Machine-learning estimates, not calculations

Within estimated HSE06, C at a site normally held by O paired with the O monovacancy at nearest-neighbour distance in rock-salt MgO (remark: shallow levels aren't counted) is found to have a transition level for -1/-2 relative to the VBM of 4.79 eV.
Within ML-hybrid DFT (HSE06), a B dopant on a Si site next to an interstitial vanadium atom in alpha-quartz SiO₂ (space group No. 154) is found to have a binding energy (n-type limit, EF = Ec, positive means attraction) of -0.39 eV.
K atom at an interstitial site with charge +1 in zinc-blende InP was studied in estimated r2SCAN, where its rate-limiting migration barrier equals 1.17 eV.
Within ML-predicted HSE06, the first-neighbour pair formed by a vacant W site and Mg on the W sublattice in 2H-WS2 is found to have a pair binding energy at total charge -1 of 1.92 eV.
Substitutional Mo on the B sublattice diffusing with a B vacancy in charge state +2 in zinc-blende BAs was studied in ML-estimated HSE06, where its migration barrier equals 4 eV.
Within surrogate HSE06, vacancy-assisted Cr on Si sites (with V_Si) with charge 0 in Si (space group Fd-3m) (diamond-cubic) is found to have a migration energy of 1.55 eV.
Within ML-estimated r2SCAN, interstitially diffusing W, q = +1 in zinc-blende GaSb is found to have an activation energy for migration of 0.85 eV.
Magnesium in place of one silicon atom beside substitutional carbon on the oxygen sublattice in hafnon (HfSiO4) was studied in ML-HSE06 (remark: shallow levels aren't counted), where its -2/-4 thermodynamic level (from VBM) equals 4.86 eV.
A nearest-neighbor pair of Sn at a C site and a F atom occupying a C site in diamond was studied in surrogate HSE06, where its binding energy in the neutral charge state equals 4.18 eV.
The Mo interstitial, q = +3 in AlN (wurtzite) was studied in ML-estimated HSE06, where its migration energy equals 2.29 eV.
A complex of Fe at an Al site and Zn in place of one Al atom in θ-Al2O3 was studied in ML-estimated HSE06 (remark: shallow levels aren't counted), where its E(-1/-2) − E_VBM equals 4.54 eV.
Within surrogate HSE06, Lu on Ce's site next to Mn on Ce's site in ceria (CeO2) (space group Fm-3m) is found to have a reaction energy gain for Lu_Ce(-1) + Mn_Ce(0) → Lu_Ce–Mn_Ce(-1) of 0.24 eV.
Substitutional C on the O site and an interstitial N atom on neighbouring sites in β-Ga2O3 was studied in surrogate HSE06 (remark: shallow levels aren't counted), where its +3/+1 thermodynamic level (from VBM) equals 2.57 eV.
Within ML-predicted HSE06, silicon replacing an oxygen atom beside magnesium in place of one gallium atom in InGaZnO4 (space group P2/m) (an ordered alloy) is found to have an energy released by the reaction Mg_Ga(-1) + Si_O(+1) → Mg_Ga–Si_O(0) of 0.67 eV.
Within ML-estimated r2SCAN, C(i) in the 0 charge state in ZnTe (space group F-43m) (zinc-blende) is found to have an activation energy for migration of 0.71 eV.
Within ML-r2SCAN, migration of interstitial indium in CaF2 (space group Fm-3m) (fluorite-type, charge +1) is found to have a long-range migration barrier of 1.27 eV.
A sulfur atom occupying a silicon site paired with a H_i interstitial in 4H-SiC was studied in estimated HSE06, where its binding energy, neutral complex from neutral partners equals 2.28 eV.
A nearest-neighbor pair of C in place of one La atom and Ag at a La site in hexagonal La2O3 (space group P-3m1) was studied in ML-HSE06, where its association energy for Ag_La(-1) + C_La(+1) → Ag_La–C_La(0) equals 0.85 eV.
Within ML-predicted HSE06, Sb on Zr's site next to Y on Hf's site in HfZrO4 (space group Pc) (an ordered alloy) is found to have a reaction energy gain for Sb_Zr(+1) + Y_Hf(-1) → Sb_Zr–Y_Hf(0) of 0.26 eV.
Nb interstitial in charge state +5 in GaP (zinc-blende) was studied in ML-r2SCAN, where its energy barrier for diffusion (excluding formation) equals 2.4 eV.
Within ML-HSE06, a vanadium interstitial defect paired with zirconium on the yttrium site in cubic yttrium sesquioxide (space group Ia-3, cubic) is found to have an association energy (Zr_Y (q = +1) + vanadium_i (q = +1) -> (Zr_Y-vanadium_i) (q = +2), energy released on pairing) of 0.02 eV.
One Cu atom in an interstitial position adjacent to the B vacancy in hexagonal BN was studied in ML-predicted HSE06 (remark: shallow levels aren't counted), where its location of ε(0/-1) above the valence band edge equals 2.07 eV.
One C atom in place of a host Hf atom paired with substitutional Ta on the Hf site at nearest-neighbour distance in monoclinic HfO2 (space group P21/c) was studied in ML-predicted HSE06, where its pair binding energy (C_Hf(-2) + Ta_Hf(+1) → C_Hf–Ta_Hf(-1)) equals 0.87 eV.
Ge on Ti's site next to S on O's site in anatase TiO2 (space group I41/amd) was studied in ML-predicted HSE06 (remark: shallow levels aren't counted), where its position of the +8/+6 level above the VBM equals 1.11 eV.